crystalline Nb3ZrN4 on amorphous ZrO2, interfacial oxygen 2 nm⁻²
functional: ML-r2SCAN meta-GGA
remark: a learned potential made the glass; this method failed a lab check
effective work function: 4.1 eV

RuSn on amorphous ZrO2
functional: ML-r2SCAN meta-GGA
remark: a learned potential made the glass; this method failed a lab check
effective work function: 4.4 eV

largely disordered Ca3Ba on amorphous SiO2
functional: ML-r2SCAN meta-GGA
remark: a learned potential made the glass; this method failed a lab check
effective work function: 2.9 eV

CoPd on amorphous HfSiO4
functional: ML-r2SCAN meta-GGA
remark: a learned potential made the glass; this method failed a lab check
effective work function: 4.9 eV

crystalline W3AgN4 on amorphous ZrO2
functional: ML-r2SCAN meta-GGA
remark: a learned potential made the glass; this method failed a lab check
effective work function: 4.2 eV

Ni3Ir on amorphous Al2O3, interfacial oxygen 7 nm⁻²
functional: ML-r2SCAN meta-GGA
remark: a learned potential made the glass; this method failed a lab check
effective work function: 6.0 eV

crystalline NbVN2 on amorphous ZrO2
functional: ML-r2SCAN meta-GGA
remark: a learned potential made the glass; this method failed a lab check
effective work function: 3.7 eV

crystalline Ca3Ti on amorphous Al2O3
functional: ML-r2SCAN meta-GGA
remark: a learned potential made the glass; this method failed a lab check
effective work function: 3.2 eV

PdSr on amorphous Al2O3
functional: ML-r2SCAN meta-GGA
remark: a learned potential made the glass; this method failed a lab check
effective work function: 3.3 eV

Pt3V on amorphous SiO2
functional: ML-r2SCAN meta-GGA
remark: a learned potential made the glass; this method failed a lab check
effective work function: 4.9 eV

Al3Ni on amorphous ZrO2
functional: ML-r2SCAN meta-GGA
remark: a learned potential made the glass; this method failed a lab check
effective work function: 3.6 eV

ReZr on amorphous ZrO2
functional: ML-r2SCAN meta-GGA
remark: a learned potential made the glass; this method failed a lab check
effective work function: 3.7 eV